Rough figures, taken from calculations and perturbed at random

Formula, Space group, Case, Functional, Remark, Result
α-quartz SiO₂, "P3₂21, #154", Ga at the Si position complexed with B at the Si position, approximate HSE06, the host may rearrange around B_Si–Ga_Si(0), association energy (energy released on pairing) for neutral pair from neutral constituents 1.38 eV
ordered Hf₀.₅Zr₀.₅O₂, "Pc, #7", "Y at the Zr position complexed with Ti at the Hf position, compositionally ordered alloy", approximate HSE06, -, transition level ε(-/2-) measured from the VBM 3.41 eV
rutile SnO₂, -, H interstitial defect complexed with In at the Sn position, approximate HSE06, -, association energy (energy released on pairing) for In_Sn[-] + Hᵢ[+] ⇌ (In_Sn–Hᵢ)[0] 0.23 eV
monoclinic Ga₂O₃, -, Be at the Ga position complexed with Be at the Ga position, approximate HSE06, the host may rearrange around Be_Ga–Be_Ga(+2), association energy (energy released on pairing) for Fermi level at the host's own trapped hole's level 0.6 eV